Estimates for ideal, clean interfaces

Task: estimate the ML-estimated r2SCAN+rVV10 result for orthorhombic MoGe2(001) on hexagonal InN(11-20) (remark: this method failed a lab check: work of separation).
Answer: work of separation 2.5 J/m²

Task: estimate the ML-estimated r2SCAN+rVV10 result for cubic InAs(110) on tetragonal CuAlS2(110).
Answer: work of separation 0.6 J/m²

Task: estimate the ML-estimated r2SCAN+rVV10 result for cubic VH2(111) on rhombohedral Ba3As2O8(0001) (remark: this method failed a lab check: work of separation).
Answer: work of separation 0.4 J/m²

Task: estimate the ML-estimated r2SCAN+rVV10 result for Fm-3m TiC(100) on Pnnm In4Te3(010) (remark: this method failed a lab check: work of separation).
Answer: work of separation 0.5 J/m²

Task: estimate the ML-estimated r2SCAN+rVV10 result for orthorhombic Ga(100) on tetragonal Sr2ZnN2(001) (remark: this method failed a lab check: work of separation).
Answer: work of separation 1.1 J/m²

Task: estimate the ML-estimated r2SCAN+rVV10 result for cubic Ni(110) on cubic ZrB12(110).
Answer: work of separation 4.7 J/m²

Q: What does ML-estimated r2SCAN+rVV10 give for cubic LiGa(100) on cubic NaF(100) (remark: this method failed a lab check: work of separation)?
A: The work of separation is 0.6 J/m².

Q: What does ML-estimated r2SCAN+rVV10 give for cubic K2Se(110) on cubic Mg2Si(110)?
A: The work of separation is 0.7 J/m².

Q: What does ML-estimated r2SCAN+rVV10 give for hexagonal AlB2(0001) on orthorhombic RuAl2(001) (remark: this method failed a lab check: work of separation)?
A: The work of separation is 3.1 J/m².

Q: What does ML-estimated r2SCAN+rVV10 give for orthorhombic Cu3Sn(100) on hexagonal AlN(11-20) (remark: this method failed a lab check: work of separation)?
A: The work of separation is 1.6 J/m².

Q: What does ML-estimated r2SCAN+rVV10 give for the FeB-structured ZrSi(210)–CoAl(110) interface (remark: this method has passed no lab check, and failed one on pairs that react)?
A: The work of separation is 3.2 J/m².

Task: estimate the ML-estimated r2SCAN+rVV10 result for the delafossite-structured PdCoO2(01−12)–Al3Sc(111) interface (remark: this method has passed no lab check, and failed one on pairs that react).
Answer: work of separation 3 J/m²